Surrogate-model predictions (not calculations):

We ran ML-r2SCAN meta-GGA on Re/H-terminated diamond (111) and found that its interface energy is 2.12 J/m².